Machine-learning estimates, not calculations

With surrogate HSE06, we obtain for a nearest-neighbor pair of Na on the Zr site and a F_O substitution in monoclinic ZrO2 in P21/c a charge-conserving binding energy for F_O(+1) + Na_Zr(-1) → F_O–Na_Zr(0) of 0.87 eV.
Calculations on a complex of the Cl_As substitutional defect and an extra H atom between lattice sites at nearest-neighbour separation in cubic GaAs with ML-predicted HSE06 yield a binding energy for E_F pinned at mid-gap of 1.13 eV.
With ML-estimated HSE06, we obtain for Cl on Si's site next to Sb on Si's site in diamond cubic Si in Fd-3m a E_B (neutral) of 1.23 eV.
With ML-HSE06, we obtain for a Sb_Si substitution beside an Al_Si substitution in quartz (SiO2) in P3221 a neutral complex dissociation energy of 4.63 eV.
Calculations on a vacancy on the Ga site paired with a F interstitial in beta-Ga2O3 with ML-predicted HSE06 yield a binding energy (Fermi level at the conduction band's bottom) of -0.46 eV.
With estimated HSE06, we obtain for Ga substituting for Si next to one Y atom in place of a host Si atom in zircon, ZrSiO4 a binding energy (positive if they attract) (Ga_Si(0) + Y_Si(0) → Ga_Si–Y_Si(0)) of 0.52 eV.
Calculations on S at an O site beside C in place of one Mg atom in rock-salt MgO with ML-HSE06 yield an energy gain upon C_Mg(-1) + S_O(0) → C_Mg–S_O(-1) of 1.85 eV.
Calculations on B on In's site next to N on O's site in bixbyite In2O3 with ML-HSE06 yield a binding energy for all-neutral constituents of 0.59 eV.
Calculations on the F_N-Li_i pair in wurtzite GaN with ML-predicted HSE06 yield a binding energy (attraction positive) for F_N(+2) + Li_i(+1) → F_N–Li_i(+3) of -1.01 eV.
Calculations on lithium in place of one zinc atom paired with strontium replacing a gallium atom in InGaZnO4 in P2/m (an ordered alloy) with ML-estimated HSE06 yield a binding energy associated with Li_Zn(+1) + Sr_Ga(+1) → Li_Zn–Sr_Ga(+2) of 0.69 eV.
With ML-estimated HSE06, we obtain for the nearest-neighbour configuration of interstitial Cu and the P_Si substitutional defect in zinc-blende SiGe (an ordered alloy) a complex binding energy for total charge 0 of 0.61 eV.
Calculations on the As vacancy beside Ti substituting for Al in zinc-blende AlAs in F-43m with ML-predicted HSE06 yield a binding energy of the +1 complex of 0.79 eV.
Calculations on the Mg_Al-Sn_Al complex in wurtzite AlN in P63mc with ML-estimated HSE06 yield an equilibrium binding energy at the valence band's top of 0.11 eV.
With estimated HSE06, we obtain for F substituting for S as a nearest neighbour of the C_i defect in 2H-MoS2 an association energy for F_S(0) + C_i(+1) → F_S–C_i(+1) of 1.71 eV.
Calculations on a nearest-neighbor pair of a Mn interstitial and Ge on the Si site in orthorhombic Si2N2O with ML-predicted HSE06 yield a binding energy (positive if they attract) (Fermi level at mid-gap) of 0.57 eV.
With ML-HSE06, we obtain for substitutional Sn on the C sublattice next to a F_i interstitial in C in Fd-3m a binding energy of the complex formed via Sn_C(0) + F_i(-1) + h⁺ → Sn_C–F_i(0) of 1.04 eV.
Calculations on the nearest-neighbour configuration of the In vacancy and a single Li interstitial in zinc-blende InP in F-43m with ML-HSE06 yield a charge-neutral pair binding energy of 1.45 eV.
With ML-predicted HSE06, we obtain for a complex of strontium substituting for indium and substitutional zinc on the gallium sublattice in CuAu-I ordered InGaAs2 in P-4m2 (an ordered alloy) an energy released by the reaction Sr_In(-1) + Zn_Ga(-1) + h⁺ → Sr_In–Zn_Ga(-1) of -0.07 eV.
Calculations on the first-neighbour pair formed by Ge at a site normally held by Si and H at an interstitial site in 4H-SiC in P63mc with surrogate HSE06 yield a reaction energy gain for Ge_Si(0) + H_i(-1) → Ge_Si–H_i(-1) of -0.02 eV.
With ML-HSE06, we obtain for Si on O's site next to interstitial F in monoclinic HfO2 in P21/c a neutral complex dissociation energy of 3.48 eV.
With ML-predicted HSE06, we obtain for Hf at a Zn site next to Ti in place of one Zn atom in wurtzite ZnO a binding energy evaluated at mid-gap of -1.65 eV.
With estimated HSE06, we obtain for Li substituting for Al and one Si atom in place of a host Al atom on neighbouring sites in sapphire (Al2O3) a binding energy (attraction positive) for Li_Al(-2) + Si_Al(+1) → Li_Al–Si_Al(-1) of 1.14 eV.
Calculations on Re on La's site next to interstitial H in hexagonal La2O3 with estimated HSE06 yield an energy released by the reaction Re_La(0) + H_i(-1) → Re_La–H_i(-1) of 0.74 eV.
With ML-HSE06, we obtain for the F interstitial and B at a site normally held by W on neighbouring sites in 2H-WSe2 an energy gain upon B_W(-1) + F_i(-1) → B_W–F_i(-2) of -0.13 eV.